Output of a DFT surrogate for known or invented materials (not first-principles results)

With ML-HSE06 with spin–orbit coupling, we obtain for the GaSb0.25As0.75/In0.1875Al0.8125P0.875Sb0.125 heterojunction, coherently strained to (001)-oriented GaAs a predicted band gap Eg of GaAs0.75Sb0.25 of 0.95 eV.